Machine-learning estimates, not calculations

We ran ML-estimated HSE06 on the (Ag$_{Hf}$ + Nb$_{Hf}$) complex in monoclinic hafnium oxide (space group #14) (remark: shallow levels aren't counted) and found that its (2-/3-) triple acceptor level above the valence band is 4.5 eV.

We ran estimated HSE06 on the (Mn$_{Sn}$ + H$_{i}$) complex in α-tin monoxide (space group #129) (remark: shallow levels aren't counted) and found that its (+/0) donor level above the valence band is 0.2 eV.

When the (C$_{B}$ + Y$_{B}$) complex in h-boron nitride (space group #194) is calculated with estimated HSE06 (remark: shallow levels aren't counted), the (0/-) acceptor level above the valence band is 4.84 eV.

When the (F$_{O}$ + Y$_{Si}$) complex in quartz (silica) (space group #154) is calculated with estimated HSE06 (remark: shallow levels aren't counted), the (2+/+) double donor level above the valence band is 0.09 eV.

When the (Cu$_{In}$ + Mo$_{In}$) complex in c-indium oxide is calculated with surrogate HSE06 (remark: shallow levels aren't counted), the (3+/2+) triple donor level above the valence band is 0.24 eV.

When C on Ge's site next to interstitial Cl in diamond-cubic Ge (space group Fd-3m) is calculated with estimated HSE06 (remark: shallow levels aren't counted), the (+/0) donor level above the valence band is 0.59 eV.

We ran surrogate HSE06 on the (In$_{C}$ + V$_{C}$) complex in C (carbon) (space group #227) (remark: shallow levels aren't counted) and found that its (0/-) acceptor level above the valence band is 1.72 eV.

We ran estimated HSE06 on the (As$_{O}$ + C$_{O}$) complex in alpha-alumina (remark: shallow levels aren't counted) and found that its (2+/+) double donor level above the valence band is 2.8 eV.

We ran ML-estimated HSE06 on O on N's site next to interstitial Cu in wurtzite GaN (space group P63mc) (remark: shallow levels aren't counted) and found that its (2+/0) transition level above the valence band is 2.37 eV.

When Mg on Si's site next to interstitial Co in zinc-blende SiGe (space group F-43m) (an ordered alloy) is calculated with ML-estimated HSE06 (remark: shallow levels aren't counted), the (0/-) acceptor level above the valence band is 0.14 eV.

When the (As$_{O}$ + N$_{O}$) complex in monoclinic zirconia (space group #14) is calculated with ML-HSE06 (remark: shallow levels aren't counted), the (0/2-) transition level above the valence band is 3.13 eV.

We ran ML-predicted HSE06 on the (F$_{S}$ + Zn$_{Mo}$) complex in 2H-molybdenum disulfide (space group #194) (remark: shallow levels aren't counted) and found that its (-/2-) double acceptor level above the valence band is 0.76 eV.